crystal, space group, theory, modulus of rigidity (G) [GPa]
Y5Mg5In2S4, P2_1/m, ML-r²SCAN, 36.2
Ti4NbFe3O8, R-3m, ML-r²SCAN, 86